Predictions of a model fitted to DFT for materials that may not exist:

Compound, Symmetry, System, Method, Remark, Result
WSSe monolayer (Se side down) contacted by Sn(101), -, -, ML-r²SCAN+rVV10, -, unrelaxed separation energy per unit area 0.4 J m-2
Ag9 Ga5 Ge4 La3 O29 Sc3, C2, -, ML-DFT-HSE06, -, high-frequency relative permittivity 4.1
Ta₃Sn on AlN(0001̄), -, -, ML-DFT-r2SCAN, -, specific interfacial energy 2.1 J m-2
Sr6NbV2Bi3O18, P-1, -, ML-DFT-r2SCAN, -, effective mass of a hole (m*h) 1.8 m_0
Cu3 Nb1 S2 Se2, Cmm2, "substitutional Mg impurity at the Cu site, at the defect's most favorable μ limit", ML-r²SCAN with HSE06 band edges, further charges may be stable, formation energy (EF = Eg/2) 1.7 eV
Cr, Im3̄m, dilute Ru dopant, ML-DFT-r2SCAN, -, dissolution energy from the elemental solute 0.4 eV
Ag3 Ca4 Zn2, P4̄m2, -, ML-DFT-r2SCAN, -, plasma energy 4.2 eV
YZnInTe3, P21/m, at 300 K, ML-r²SCAN+rVV10, -, lattice thermal conductivity κl in the absence of isotopic disorder 0.6 W m⁻¹ K⁻¹
TiS₃ monolayer contacted by In(001), -, -, ML-r²SCAN+rVV10 with HSE06 band edges, this method failed a lab check, ΦBn 0.2 eV
Ge2 Pd3 Sb1 Y8, P6̄m2, -, ML-DFT-r2SCAN, -, predicted bandgap energy 0.0 eV
Ni2 P2 Sc1, Cmmm, -, ML-DFT-r2SCAN, -, bulk resistivity at room temperature 19 uOhm cm
Al1 F8 Sb1, C2/m, -, ML-G0W0 with spin-orbit coupling, -, predicted bandgap energy 9.7 eV
Se2 Te1 Zn3, Imm2, -, ML-r²SCAN+rVV10, without LO-TO splitting, maximum zone-center phonon frequency (no LO-TO splitting) 219 cm⁻¹
Li(100) (Im3̄m) grown on CuGaSe₂(101) (I4̄2d), -, -, ML-r²SCAN+rVV10, this method failed a lab check, ideal work of separation (W_sep) 1.6 J m-2
N5 Np2 Sr2, Ima2, -, ML-DFT-r2SCAN, -, predicted bandgap energy 0.5 eV
Ca3 Sr4 Y1 Zn8, P1, -, ML-DFT-r2SCAN, -, E_f -0.2 eV/atom